Estimated by a model fitted to DFT

We ran ML-predicted r2SCAN+rVV10 on MgCu2-type YPt2 (100) covered by face-centered cubic aluminum (110) and found that its work of separation (WoS) is 3.57 J/m².